Machine-learning estimates, not calculations

estimated HSE06 gives the Ag_Zr-V_Hf complex in Hf0.5Zr0.5O2 in hafnia's polar orthorhombic form, with Hf and Zr in alternate (001) planes a charge-neutral pair binding energy of 1.25 eV. estimated HSE06 gives Nb at a B site paired with an O atom occupying a N site in cubic BN a binding energy of the complex formed via Nb_B(+1) + O_N(+1) → Nb_B–O_N(+2) of -0.11 eV. surrogate HSE06 predicts that a complex of F substituting for O and P substituting for O in C-type Sc2O3 has a binding energy (positive if they attract) (between neutral defects) of 3.23 eV. surrogate HSE06 predicts that a complex of indium on the tin site and an extra, interstitial nickel atom in rutile SnO2 has a binding energy of the complex formed via In_Sn(0) + Ni_i(+2) → In_Sn–Ni_i(+2) of 1.15 eV.